compound	method	mass density (ρ) [g cm⁻³]
amorphous Al44Mg33Ge23 oxide	an ML model of a learned potential	3.2
amorphous La47Al41Si12 oxide	an ML model of a learned potential	4.7